# A fitted model's guesses for known or invented materials

Formula  Symmetry  Case  Functional  Remark  Result
a-ZrO₂–largely disordered LuTi interface  -  -  ML-r²SCAN  a learned potential made the glass; this method failed a lab check  effective workfunction Φ_eff 3.51 eV
HgZnSe (Hg fraction 0.375)/InAsP (P fraction 0.375) heterojunction, strained to InP (001)  -  -  ML-HSE06 + spin-orbit coupling  this method failed a lab check  conduction band offset (InAs₀.₆₂₅P₀.₃₇₅ relative to Hg₀.₃₇₅Zn₀.₆₂₅Se) 0.07 eV
orthorhombic Mg₄Zr₃O₁₀(100)  Pbca, orthorhombic  -  ML-r²SCAN  -  ionization potential (IP) 6.36 eV
monoclinic AgMgGaSe₃  Cm, monoclinic  neutral Se-site vacancy (VSe), Se-rich chemical potentials  ML-r2SCAN+rVV10  -  formation energy 2.08 eV
triclinic ZnNiP₂O₇  P-1, triclinic  temperature: 300 K  ML-r2SCAN+U  -  lattice thermal conductivity κ_pure of isotopically pure material 3.7 W m⁻¹ K⁻¹
VCo9Sb2  P4/mmm  -  ML-r²SCAN  -  modulus of rigidity (G) 76 GPa
BiSnF7  P21  -  ML-r²SCAN  -  electronic contribution to the dielectric constant from r2SCAN 2.54
AlAs/AlAsP (P fraction 0.9375) heterojunction, strained to Ge (001)  -  -  ML-HSE06 + spin-orbit coupling  this method failed a lab check  conduction band offset (AlAs₀.₀₆₂₅P₀.₉₃₇₅ relative to AlAs) -0.43 eV
W5Si3 on ZnO(0001)  -  -  ML-r²SCAN  -  interfacial energy 0.57 J/m²
tetragonal Ta₂Sn₃Pt₃S₁₄  I4/mmm, tetragonal  -  ML-r2SCAN+rVV10  -  estimated electronic band gap 0.00 eV
triclinic Li₃Ca₂Dy₃Te₇S  P-1, triclinic  -  ML-r2SCAN+rVV10  4f levels left out  estimated electronic band gap 1.34 eV
amorphous Te75Ti16Bi6Si3 oxide  -  -  ML-r²SCAN  a learned potential made the glass  static dielectric constant ε_0 23.2